| formula | theory | remark | effective workfunction Φ_eff [eV] |
|---|---|---|---|
| SiO2–Al3Re interface | ML-r2SCAN | a learned potential made the glass; this method failed a lab check | 3.90 |
| Ta3Zn on amorphous HfO2 | ML-r2SCAN | a learned potential made the glass; this method failed a lab check | 3.77 |